Neural-network predictions for possibly hypothetical materials

We ran ML-r²SCAN and HSE06 on CaSnSO6 (C2/m) and found that its ion-clamped dielectric constant is 2.95.

When amorphous SiO2/HfO2 with an oxide layer of 75% Po and 25% Nd is calculated with ML-DFT (r2SCAN) (remark: a learned potential made the glass; this method failed a lab check; the HfO2 is largely crystalline), the ΔVt is -0.797 V.

We ran ML-r²SCAN+rVV10 on 1L-α-In2Se3 (tetrahedral indium down) contacted by vanadium disulfide and found that its energy per unit area to separate the interface into unrelaxed slabs is 0.25 J/m².

When orthorhombic Ca9BeIn2O13 (Pnnm) is calculated with ML-DFT (r2SCAN), the predicted electronic band gap is 3.19 eV.

We ran ML-r²SCAN+rVV10 on Cu2SnTeS2 (Cmc21) (remark: without LO-TO splitting) and found that its ω_max(Γ) is 324 1/cm.

We ran ML-r²SCAN+rVV10 with HSE06 band edges on 1L-SnSe2 contacted by PtTe (remark: this method failed a lab check) and found that its Ec − EF at the interface is 0.17 eV.

When a (311) slab of cubic Re4As5S4 (F-43m) is calculated with ML-DFT (r2SCAN), the work function Φ is 4.95 eV.

When orthorhombic BaMg2As2 (Pnma) is calculated with ML-hybrid DFT (HSE06), the predicted electronic band gap is 1.52 eV.

We ran ML-hybrid DFT (HSE06) on C24H40N2O4 (P-1) and found that its predicted electronic band gap is 4.37 eV.

When BaAg2SiS4 (I-42m) is calculated with ML-hybrid DFT (HSE06), the predicted electronic band gap is 1.92 eV.

We ran ML-r²SCAN+rVV10 on a two-layer H2SbPt2 slab (remark: this method failed a lab check) and found that its work of separation is 0.500 J/m².

When triclinic Sn(NH3)ClF (P1) is calculated with ML-rev-vdW-DF2, the E_form is -0.98 eV atom⁻¹.

We ran ML-r²SCAN with HSE06 band edges on MgRh on GaN(000-1) (remark: this method failed a lab check) and found that its Ec − EF at the interface is 1.47 eV.

When tetragonal PZT 50/50 (110) [perovskite (100)] with a rhombohedral Pt3Te4(0001) overlayer is calculated with ML-r²SCAN+rVV10 with HSE06 band edges (remark: this method failed a lab check), the Ec − EF at the interface is 2.39 eV.

When rhombohedral Bi6O8F (R-3) is calculated with ML-DFT (r2SCAN), the compression modulus is 36.2 GPa.

We ran ML-r²SCAN+rVV10 on melt-quenched amorphous ZnBLaPO$_x$ (Zn:B:La:P = 61:24:9:6) (remark: a learned potential made the glass) and found that its E is 77 GPa.